Estimates from a network trained on simulations for materials that may not exist (not simulated directly)

tetragonal AlLiPo2 (space group I-42d, no. 122) was studied in ML-r2SCAN+rVV10, where its bulk modulus equals 27 GPa.

Within ML-r2SCAN+rVV10, bismuth oxychloride (001) covered by CuPd (110) (remark: this method failed a lab check) is found to have a work of separation of 0.6 J/m².

Within ML-DFT (r2SCAN), trigonal USm2Li6N6 (space group P-31m, no. 162) is found to have a hole mass of 1.1 m_e.

Within ML-DFT (r2SCAN), trigonal HfZrSi3 (space group P-3m1, no. 164) is found to have a bulk modulus of 134 GPa.